At the ML-r²SCAN level, the neutral P vacancy (VP) in InSbP in R-3m (phosphorus-rich environment) shows a formation enthalpy of 1.80 eV.
According to ML-r2SCAN+rVV10, tetragonal Sn(100) on trigonal Ge2Sb2Te5(0001) (remark: this method failed a lab check) has an ideal work of separation of 0.43 J/m2.
According to ML-r2SCAN and HSE06, V2Mg2CuO8 in P-1 has a low-frequency dielectric constant of 9.0.
According to ML-r²SCAN, Li3CaMg2P13 in P-3m1 has a low-frequency dielectric constant of 13.5.
At the ML-r²SCAN level, a dilute Ru solute in Hf in P63/mmc shows an enthalpy of dissolution of the solute from its elemental form of 0.50 eV.
According to ML-r2SCAN+rVV10, the (10-10) surface of HgSe in P63mc has a surface energy σ of 0.26 J/m2.
At the ML-r²SCAN level, SbPd3S4 in Pm-3n (remark: without LO-TO splitting) shows an ω_max(Γ) of 329 cm⁻¹.
At the ML-r²SCAN level, amorphous Te22.1B11.6P1.4O65 (remark: a learned potential made the glass) shows a static dielectric constant of 15.8.
According to ML-r2SCAN+rVV10, ordered Mg0.5Cd0.5Sb2 in P21/c has a shear modulus G of 15.4 GPa.
At the ML-DD-r2SCANH with spin-orbit coupling level, AlInHgSiAs4 in I-4 shows an estimated band-gap energy of 1.09 eV.
At the ML-r²SCAN level, Zr2Ga on top of diamond(111) shows an interfacial energy σ of 2.53 J/m2.
At the ML-r²SCAN level, the amorphous SiO2/HfO2 interface modified by an oxide layer of 75 at.% Pr and 25 at.% W on a cation basis (remark: a learned potential made the glass; this method failed a lab check; the HfO2 is largely crystalline) shows a Vth change of -0.459 V.
According to ML-r2SCAN+rVV10, Zn3GeAs2S2 in P-4m2 has an estimated band-gap energy of 0.64 eV.
According to ML-r2SCAN+rVV10, Fm-3m TiC(100) on F-43m SiC(111)B, fit 2 (remark: this method failed a lab check) has an ideal work of separation of 3.11 J/m2.
According to ML-r2SCAN+rVV10, amorphous Ge19.7Ga15.1Sn1.1O64.2 (remark: a learned potential made the glass) has a Young's modulus of elasticity of 73 GPa.
At the ML-r²SCAN level, amorphous Al68Ca32 oxide (remark: a learned potential made the glass) shows a static dielectric constant of 9.6.
According to ML-r2SCAN+rVV10, cubic LaMg(110) on orthorhombic PbZrO3(011) (remark: this method failed a lab check) has an ideal work of separation of 2.18 J/m2.
According to ML-r²SCAN, MnK2H5 in P4/n has an estimated band-gap energy of 1.05 eV.
According to ML-r²SCAN, PdIn on top of ZnO(0001) has an interfacial energy σ of 1.15 J/m2.
At the ML-r2SCAN+rVV10 with HSE06 band edges level, the cubic LaRu2(110)/rhombohedral RbNdSe2(10-14) interface, coincidence cell 2 (remark: this method failed a lab check; 4f levels left out) shows an Ec − EF at the interface of 0.50 eV.
According to ML-HSE06+SOC, the junction between GaAs0.0625Sb0.9375 and In0.125Al0.6875Ga0.1875Sb on GaSb(001) (remark: this method failed a lab check) has a CBO (In0.125Al0.6875Ga0.1875Sb relative to GaAs0.0625Sb0.9375) of 0.54 eV.
At the ML-r2SCAN+rVV10 level, amorphous Si43Ta31Sc26 oxynitride with 18% N (remark: a learned potential made the glass) shows a density of 4.92 g/cm³.
According to ML-r2SCAN+U, Cs2PuTa3O12 in R-3m has a ΔHf of -2.83 eV/atom.
At the ML-r²SCAN level, Zn7AlU7O29 in R3m (remark: without LO-TO splitting) shows an ω_max(Γ) of 820 cm⁻¹.
At the ML-r²SCAN level, Sr4Al2O6(O2) in P1 shows a ΔHf of -2.93 eV/atom.
At the ML-GGA-PBEsol level, the (101) surface of ScReB3 in Cmcm shows a workfunction of 4.34 eV.
At the ML model of a dielectric-dependent hybrid+SOC level, the junction between PbTiO3 and KTa0.25Nb0.75O3 on SrTiO3(001) (remark: this method failed a lab check) shows a VBO (PbTiO3 relative to KTa0.25Nb0.75O3) of 1.19 eV.
At the ML-r²SCAN level, C18H16Cl2N2O10 in P-1 shows an electronic dielectric constant of 2.93.
At the ML-r²SCAN level, ZrN on ZnSe(110) shows an interfacial energy σ of 1.09 J/m2.
At the ML-HSE level, CsLi2TlI4 in Cmc21 shows an estimated band-gap energy of 4.07 eV.
At the ML-HSE level, the (100) surface of Ba4AsI5 in C2/m (from the bulk band edges) shows a valence band maximum below the vacuum level of 4.74 eV.
At the ML-r2SCAN+rVV10 level, Ag(001) on YAlO3(001) (orthorhombic perovskite structure) (remark: this method failed a lab check) shows an ideal work of separation of 0.90 J/m2.